Machine-learning estimates, not calculations

- HfO2, vacancy-mediated N_O (V_O partner) [-1], polar orthorhombic: surrogate r2SCAN migration energy 2.88 eV
- 4H-SiC, nearest-neighbor pair of a F interstitial and a C vacancy: ML-estimated HSE06 (remark: shallow levels aren't counted) charge transition level (+3/+2) below the conduction band minimum 2.71 eV
- ZrO2 [P21/c], C(i) [+2], monoclinic: surrogate HSE06 migration energy 1.29 eV
- θ-Al2O3 [C2/m], interstitial Li next to interstitial Mn: estimated HSE06 (remark: shallow levels aren't counted) E(+2/+1) − E_VBM 3.72 eV
- α-quartz SiO2, interstitial Fe atom immediately neighbouring Mg occupying one Si site: ML-predicted HSE06 (remark: shallow levels aren't counted) ε(0/-1) measured down from the conduction band edge 4.66 eV